# Output of a DFT surrogate for materials that may not exist (not first-principles results)

When tetragonal BaWO4(001) with a monoclinic TaAs2(20-1) overlayer is calculated with ML-r2SCAN+rVV10 with HSE06 band edges (remark: this method failed a lab check), the electron barrier is 2.3 eV. We ran ML-r²SCAN on AlZn2NiY (I-4m2, tetragonal) and found that its shear modulus is 29 GPa. When Ca3Ba9Ge4O20 (P-42m, tetragonal) is calculated with ML-r2SCAN, quasi-harmonic to first order, the mean linear thermal expansion at 300 K by r2SCAN is 12 10⁻⁶/K. When Zn11PdLa (C2/m, monoclinic) is calculated with ML-r²SCAN, the predicted band gap is 0.0 eV. We ran ML-r2SCAN+rVV10 on the (001) face of Ca2Sr8NaRbH2O12 (P-1, triclinic) and found that its ionization potential is 3.0 eV. We ran ML-r2SCAN+rVV10 with HSE06 band edges on monolayer PtS2 on Cu(100) (remark: this method failed a lab check) and found that its electron barrier is 1.0 eV. When a-(La2O3)0.414(ZrO2)0.496(Al2O3)0.09 is calculated with ML-r²SCAN (remark: a learned potential made the glass), the static dielectric constant is 23. We ran an ML model of a dielectric-dependent hybrid + SOC on the LaIn0.75Al0.25O3/YLuO3 interface, pseudomorphic on PrScO3(001) (remark: this method failed a lab check) and found that its hole barrier from the first layer into the second is -0.2 eV. We ran ML-r²SCAN on CuTa on amorphous Al2O3 with 4.5 O/nm² between them (remark: a learned potential made the glass) and found that its unrelaxed work of separation is 2.5 J/m². We ran ML-r²SCAN on Al2SiNi2B6 (P4/mmm, tetragonal) and found that its formation energy is 0.0 eV per atom. When the (011) face of In2RaTe4 (Cccm, orthorhombic) is calculated with ML-r2SCAN+rVV10, the ionization potential is 5.7 eV. We ran ML-HSE06 with spin-orbit coupling where it matters, averaged at 300 K on Ga3Te2S (Cmcm, orthorhombic) and found that its mean hole mass in HSE06 is 0.4 mₑ.